Output of a DFT surrogate for real and hypothetical materials (not first-principles results)

* film of Y on 3C-SiC(100): ML-r2SCAN with HSE06 band edges (remark: this method failed a lab check) Schottky barrier height for electrons 0.42 eV
* film of Ta2AlC on CdSe(0001): ML-r2SCAN with HSE06 band edges (remark: this method failed a lab check) Schottky barrier height for electrons -0.54 eV
* film of ZrZn2 on Si(110): ML-r2SCAN with HSE06 band edges (remark: this method failed a lab check) Schottky barrier height for electrons 0.32 eV
* film of ZrVSi on GaP(100): ML-r2SCAN with HSE06 band edges (remark: this method failed a lab check) Schottky barrier height for electrons 1.04 eV
* Co2Si on 6H-SiC(000-1): ML-r2SCAN with HSE06 band edges (remark: this method failed a lab check) Schottky barrier height for electrons 1.18 eV
* film of MoNi4 on Ge(110): ML-r2SCAN with HSE06 band edges (remark: this method failed a lab check) Schottky barrier height for electrons 0.57 eV
* film of La3In on BP(001): ML-r2SCAN with HSE06 band edges (remark: this method failed a lab check) Schottky barrier height for electrons 0.84 eV
* MgEr on AlP(001): ML-r2SCAN with HSE06 band edges (remark: this method failed a lab check; 4f levels left out) Schottky barrier height for electrons 0.24 eV
* film of PdSn3 on SiGe(100): ML-r2SCAN with HSE06 band edges (remark: this method failed a lab check) Schottky barrier height for electrons 0.77 eV
* film of RhAs on GaN(10-10): ML-r2SCAN with HSE06 band edges (remark: this method failed a lab check) Schottky barrier height for electrons 1.19 eV
* film of Ta2Si on AlGaSb2(110): ML-r2SCAN with HSE06 band edges (remark: this method failed a lab check) Schottky barrier height for electrons 0.37 eV
* film of NbRh on ZnO(000-1): ML-r2SCAN with HSE06 band edges (remark: this method failed a lab check) Schottky barrier height for electrons 0.03 eV